Machine-learning estimates, not calculations

We ran ML-r2SCAN+rVV10 on orthorhombic Nb2B3(010) on a CrB-type TaB(001) substrate and found that its W_sep is 4.83 J/m2.

When P4/mcc NbTe4(100) on P213 RuGe(100) is calculated with ML-r2SCAN+rVV10 (remark: this method failed a lab check: work of separation), the W_sep is 1.34 J/m2.

We ran ML-r2SCAN+rVV10 on Cmce Ga(111) on P-3m1 Ge2Sb2Te5(0001) (remark: this method failed a lab check: work of separation) and found that its W_sep is 0.58 J/m2.

When the Ti-terminated Ti5Si3(0001)/Re(0001) interface is calculated with ML-r2SCAN+rVV10 (remark: this method has passed no lab check, and failed one on pairs that react), the W_sep is 4.06 J/m2.

We ran ML-r2SCAN+rVV10 on TiN(001) on TiSi2(001) (C54 structure) (remark: this method has passed no lab check, and failed one on pairs that react) and found that its W_sep is 1.94 J/m2.

We ran ML-r2SCAN+rVV10 on cubic NiAl(110) on a Td-TaIrTe4(001) substrate and found that its W_sep is 0.79 J/m2.

When P6422 TaSi2(10-10) on Fm-3m Al(111) is calculated with ML-r2SCAN+rVV10, the W_sep is 2.85 J/m2.

We ran ML-r2SCAN+rVV10 on TiO2(112) (I41/amd) on a cubic KMgF3(100) substrate and found that its W_sep is 0.71 J/m2.

We ran ML-r2SCAN+rVV10 on rhombohedral Al4C3(0001) on a cubic LiI(110) substrate and found that its W_sep is 0.29 J/m2.

We ran ML-r2SCAN+rVV10 on cubic TiN(100) on a tetragonal KN3(001) substrate (remark: this method failed a lab check: work of separation) and found that its W_sep is 0.56 J/m2.

We ran ML-r2SCAN+rVV10 on the TaC(110)/La(001) interface (remark: this method has passed no lab check, and failed one on pairs that react) and found that its W_sep is 3.71 J/m2.

When cubic LaPt2(110) on an orthorhombic AlGaN2(100) [wurtzite (11-20)] substrate is calculated with ML-r2SCAN+rVV10 (remark: this method failed a lab check: work of separation), the W_sep is 2.15 J/m2.

When Fm-3m LaS(100) on C2/m Al2O3(100) is calculated with ML-r2SCAN+rVV10 (remark: this method failed a lab check: work of separation), the W_sep is 0.64 J/m2.

When Fm-3m Ag(100) on R-3 CrGeTe3(0001) is calculated with ML-r2SCAN+rVV10 (remark: this method failed a lab check: work of separation), the W_sep is 0.77 J/m2.

When tetragonal Nb4O5(100) on a hexagonal Ru7B3(11-20) substrate is calculated with ML-r2SCAN+rVV10, the W_sep is 4.79 J/m2.

When R-3c Ti2O3(0001) on Pm-3m PdCu3(111) is calculated with ML-r2SCAN+rVV10, the W_sep is 2.2 J/m2.

We ran ML-r2SCAN+rVV10 on orthorhombic BiTaO4(110) on an orthorhombic BiNbO4(110) substrate and found that its W_sep is 1.82 J/m2.

When rhombohedral Ba2NF(01-12) on an orthorhombic AgCuS(100) substrate is calculated with ML-r2SCAN+rVV10, the W_sep is 0.73 J/m2.

When P63/mmc Tl(10-11) on I41/amd Sn(101) is calculated with ML-r2SCAN+rVV10, the W_sep is 0.95 J/m2.

We ran ML-r2SCAN+rVV10 on tetragonal YPO4(110) on a hexagonal perovskite Ba5Ta4O15(0001) substrate and found that its W_sep is 0.78 J/m2.

When face-centered cubic Ni(111) on a trigonal Ta2C(0001) substrate is calculated with ML-r2SCAN+rVV10, the W_sep is 5.53 J/m2.

When trigonal SiTe2(0001) on a cubic Laves phase ScNi2(111) substrate is calculated with ML-r2SCAN+rVV10, the W_sep is 2.78 J/m2.

When tetragonal MgH2(110) on a trigonal BaZnO2(01-12) substrate is calculated with ML-r2SCAN+rVV10, the W_sep is 1.51 J/m2.

We ran ML-r2SCAN+rVV10 on tetragonal ZrAl3(001) on a tetragonal ZnSnAs2(110) substrate (remark: this method failed a lab check: work of separation) and found that its W_sep is 1.45 J/m2.